Machine-learning estimates, not calculations

Y2BiO2 (103) [I4/mmm]/VH2 (111) [Fm-3m] junction / ML-r2SCAN+rVV10 / separation work: 1.2 J/m2
SrF2 (110) [Fm-3m]/InGaO3 (0001) [P6_3/mmc] junction / ML-r2SCAN+rVV10 / separation work: 1.1 J/m2
ZrH2 (101) [I4/mmm]/Pd3P2S8 (0001) [P-3m1] junction / ML-r2SCAN+rVV10 (remark: this method failed a lab check: work of separation) / separation work: 0.5 J/m2
Cs (110) [Im-3m]/Pt (111) [Fm-3m] junction / ML-r2SCAN+rVV10 / separation work: 1.6 J/m2
film of Cd (0001) on IrO2 (101) / ML-r2SCAN+rVV10 (remark: this method has passed no lab check, and failed one on pairs that react) / ideal work of separation (W_sep): 1.7 J/m2
LaRh2 (110) [Fd-3m]/Sb2S3 (100) [Pnma] junction / ML-r2SCAN+rVV10 (remark: this method failed a lab check: work of separation) / separation work: 2.4 J/m2
Au (111) [Fm-3m]/BaMoO3 (111) [Pm-3m] junction / ML-r2SCAN+rVV10 / separation work: 2.7 J/m2
NbN (100) [Fm-3m]/SrZrN2 (10-14) [R-3m] junction / ML-r2SCAN+rVV10 (remark: this method failed a lab check: work of separation) / separation work: 1.2 J/m2